Surrogate-model predictions for known or invented materials (not first-principles results):

ML-HSE06 + SOC run on Ge0.90625Si0.09375/GaAs0.3125P0.4375Sb0.25 interface, pseudomorphic on In0.1875Ga0.8125As(001) (remark: this method failed a lab check) finished: electron barrier from the first layer into the second = 0.30 eV
ML-HSE06 + SOC run on Ge0.875Si0.125/Ga0.5In0.5P interface, pseudomorphic on InP(001) (remark: this method failed a lab check) finished: electron barrier from the first layer into the second = 0.33 eV
ML-HSE06 + SOC run on AlAs0.5Sb0.5/Al0.25Ga0.75As0.625Sb0.375 on In0.8125Al0.1875As(001) (remark: this method failed a lab check) finished: electron barrier from the first layer into the second = -0.36 eV
ML-HSE06 + SOC run on Zn0.5Mg0.5S0.5Se0.25Te0.25/AlSb0.125As0.875 interface, pseudomorphic on In0.125Ga0.875As(001) (remark: this method failed a lab check) finished: electron barrier from the first layer into the second = -0.03 eV
ML-HSE06 + SOC run on In0.5625Al0.125Ga0.3125As/In0.3125Al0.0625Ga0.625As0.8125P0.1875 interface, pseudomorphic on InP(001) (remark: this method failed a lab check) finished: electron barrier from the first layer into the second = 0.11 eV
ML-HSE06 + SOC run on Ga0.1875In0.8125P/InAs interface, pseudomorphic on InP(001) (remark: this method failed a lab check) finished: electron barrier from the first layer into the second = -0.52 eV
ML-HSE06 + SOC run on Ge0.125Si0.875/Ge0.25Si0.75 interface, pseudomorphic on Si(110) (remark: this method failed a lab check) finished: electron barrier from the first layer into the second = 0.03 eV
ML-HSE06 + SOC run on Ga0.25Al0.75N/Al0.75In0.25N interface, pseudomorphic on AlN(0001) (remark: this method failed a lab check) finished: electron barrier from the first layer into the second = -1.03 eV
ML-HSE06 + SOC run on In0.1875Ga0.8125Sb/Hg0.625Zn0.375Se on InP(001) (remark: this method failed a lab check) finished: electron barrier from the first layer into the second = -1.10 eV
ML-HSE06 + SOC run on Zn0.125Cd0.875S0.125Se0.875/AlAs0.75Sb0.25 on InAs(001) (remark: this method failed a lab check) finished: electron barrier from the first layer into the second = 0.72 eV
ML-HSE06 + SOC run on Ga0.8125In0.1875As/Zn0.75Mg0.25Se0.3125Te0.6875 interface, pseudomorphic on GaAs(001) (remark: this method failed a lab check) finished: electron barrier from the first layer into the second = 0.66 eV
ML-HSE06 + SOC run on In0.3125Ga0.6875As0.5625P0.4375/GaAs0.6875P0.3125 on GaAs0.125P0.875(001) (remark: this method failed a lab check) finished: electron barrier from the first layer into the second = 0.22 eV
ML-HSE06 + SOC run on InSb/In0.625Al0.375As0.125Sb0.875 interface, pseudomorphic on In0.5Ga0.5Sb(001) (remark: this method failed a lab check) finished: electron barrier from the first layer into the second = 0.25 eV
ML-HSE06 + SOC run on GaSb0.8125P0.1875/Cd0.9375Mg0.0625S0.75Te0.25 interface, pseudomorphic on InP(110) (remark: this method failed a lab check) finished: electron barrier from the first layer into the second = -0.59 eV
ML-HSE06 + SOC run on GaAs0.1875P0.8125/GaAs0.3125P0.6875 on GaAs(110) (remark: this method failed a lab check) finished: electron barrier from the first layer into the second = 0.02 eV
ML-HSE06 + SOC run on In0.5Al0.5As/In0.9375Ga0.0625As0.375P0.625 on In0.375Al0.625As(001) (remark: this method failed a lab check) finished: electron barrier from the first layer into the second = -0.43 eV